| Crystal | Symmetry | Functional | Bulk modulus [GPa] |
|---|---|---|---|
| Na₈Pd₄TeS₇ | Pm, monoclinic | ML-r²SCAN | 35.5 |